compound  symmetry  functional  E_form [eV atom⁻¹]
HfMg2V2Zn4O13  #15  ML-DFT-r2SCAN  -2.47
Cs2ZrTe2Se  P-1  ML-r²SCAN+rVV10  -1.37
HfZrScB6  P4/nmm  ML-DFT-r2SCAN  -0.98
ZnNi16As3Pd4  I4/mmm  ML-DFT-r2SCAN  -0.11
Mg6Sb2PN  #225  ML-DFT-r2SCAN  -0.67
Be2Al2O5  #33  ML-DFT-r2SCAN  -3.09
LiPa2Os4Sn  #123  ML-DFT-r2SCAN  -0.15
Ti2MoB2  #64  ML-DFT-r2SCAN  -0.70